Estimates, from a fitted model

compound | ML-estimated bulk modulus B [GPa]
holmium(III) selenide (Ho2Se3): 60
NdAs0.92Te1.08: 70
P21/m As5Pr: 53
Ca3Cr1.8Fe0.2Si3O12: 170
Rh3Fe: 230
Mo3Sb5.4Te1.6: 110
S0.3Pt0.7: 170
Mo3Sb5.42Te1.58: 110
H5MnRb3: 14
Pnma LaMn0.61Ga0.39O3: 160
AgBPt3Tm: 180
Mg0.982Cd0.018O2H2: 41
AuSi: 110
HfBa2O4: 120
Tl0.95K0.05BiSe2: 41
Rb0.8K0.2Ag3Se2: 35
Cr2CaGe2O7: 110
P42/n MnGe(OH)6: 64
IrV2As: 200
CoAl2Tm4Eu2O12: 160
Mg6Mn9CuRe2O32: 120
CoMg2O4: 150
rhodium(III) bromide (RhBr3): 24
Mn2Ca2P3N11: 100
KRu2O6: 80
copper titanate (CuTiO3): 90
Pm2AlAsRh: 90
Ti2Nd2Se2O5: 110
Mn4Ta2S9: 55
V3InSi: 140
La0.99Pr0.01N0.94: 120
RhNa: 69